Estimates for ideal, clean interfaces

Within ML-r2SCAN+rVV10, R-3m LiPb(10-11) on Fm-3m NbC(100) is found to have a work of separation W_sep of 1.29 J/m².
the niobium phosphide (103)/nickel fluoride (110) interface was studied in ML-r2SCAN+rVV10 (remark: this method failed a lab check: work of separation), where its work of separation W_sep equals 0.68 J/m².
Within ML-r2SCAN+rVV10, the neodymium monotelluride (100)/LaMg2(111) interface is found to have a work of separation W_sep of 1.14 J/m².
Within ML-r2SCAN+rVV10, the MgAu(111)/strontium fluoride (110) interface (remark: this method failed a lab check: work of separation) is found to have a work of separation W_sep of 0.96 J/m².
Within ML-r2SCAN+rVV10, the strontium titanate (100)/sodium yttrium sulfide (10-14) interface is found to have a work of separation W_sep of 1.77 J/m².
the calcium(111)/nickel(110) interface was studied in ML-r2SCAN+rVV10, where its work of separation W_sep equals 3.15 J/m².
the copper disulfide (100)/niobium(100) interface was studied in ML-r2SCAN+rVV10, where its work of separation W_sep equals 5.15 J/m².
Within ML-r2SCAN+rVV10, Fm-3m LaTe(100) on I4/mcm Fe2B(001) is found to have a work of separation W_sep of 1.97 J/m².
Fm-3m Ag(111) on Imm2 Cu2GeTe3(010) was studied in ML-r2SCAN+rVV10, where its work of separation W_sep equals 0.9 J/m².
the gold(III) oxide (100)/potassium fluoride (100) interface was studied in ML-r2SCAN+rVV10, where its work of separation W_sep equals 0.48 J/m².
the MgAl2Se4(0001)/copper indium oxide (01-12) interface was studied in ML-r2SCAN+rVV10, where its work of separation W_sep equals 0.4 J/m².
Within ML-r2SCAN+rVV10, the calcium(110)/zinc selenide (110) interface (remark: this method failed a lab check: work of separation) is found to have a work of separation W_sep of 1.69 J/m².
the hafnium trisulfide (001)/rhombohedral gallium oxide (01-12) interface was studied in ML-r2SCAN+rVV10, where its work of separation W_sep equals 0.39 J/m².
Within ML-r2SCAN+rVV10, tin(100) deposited on titanium monoboride (210) (remark: this method has passed no lab check, and failed one on pairs that react) is found to have a work of separation W_sep of 2.4 J/m².
the dinickel silicide (100)/dysprosium(10-10) interface was studied in ML-r2SCAN+rVV10, where its work of separation W_sep equals 3.68 J/m².
Within ML-r2SCAN+rVV10, the PtGeSe(010)/potassium fluoride (100) interface is found to have a work of separation W_sep of 0.26 J/m².